Calculated results with some random noise added

Within approximate HSE, Lu on Hf's site next to interstitial Li in monoclinic HfO2 (space group P21/c) (remark: some electrons of Lu_Hf–Li_i(-1) may be the host's own) is found to have a (0/-) thermodynamic transition level above the valence band edge of 5.03 eV.
Within approximate HSE, a complex of a Sn-on-Ga substitution and a H interstitial in β-Ga₂O₃ (space group C2/m, monoclinic) is found to have a (2+/0) thermodynamic transition level above the valence band edge of 4.2 eV.
Within approximate HSE, Al on In's site next to Hf on In's site in bixbyite In2O3 (space group Ia-3) is found to have a binding energy E_b (n-type limit, E_F = E_c, positive means attraction) of -0.06 eV.
Within approximate HSE, a complex of a C-on-Si antisite and a S-on-C substitution in 4H-SiC (remark: C_Si–S_C can rearrange into a lower defect) is found to have a binding energy E_b (E_F = E_v + E_g/2, positive means attraction) of 0.98 eV.
A complex of an Al-on-Si substitution and a La-on-Hf substitution in zircon-type HfSiO₄ was studied in approximate HSE (remark: Al_Si–La_Hf can rearrange into a lower defect), where its binding energy E_b (neutral pair from neutral constituents, positive means attraction) equals -0.2 eV.
Within approximate HSE, a Sr-on-Zr substitution in baddeleyite (ZrO₂) (remark: the host may rearrange around Sr_Zr(+2); the host may rearrange around Sr_Zr(0)) is found to have a (2+/0) thermodynamic transition level above the valence band edge of 0.47 eV.
Within approximate HSE, a complex of a Sc-on-Hf substitution and a W-on-Hf substitution in ordered Hf₀.₅Zr₀.₅O₂ (space group Pc, monoclinic) (an ordered alloy) is found to have a (0/-) thermodynamic transition level below the conduction band edge of 1.75 eV.
Within approximate HSE, migration of the Si interstitial in corundum Al₂O₃ (space group R-3c, rhombohedral) (net charge +4) (remark: r2SCAN's barrier changed by +0.51 eV from the smaller supercell to the larger, so it may not be converged in the cell's size) is found to have a ΔE_m for 3D migration of 3.5 eV.
Within approximate HSE, a complex of a Li-on-Ga substitution and a Mn-on-Ga substitution in wurtzite GaN (space group P6₃mc, hexagonal) is found to have a (2-/3-) thermodynamic transition level above the valence band edge of 3.47 eV.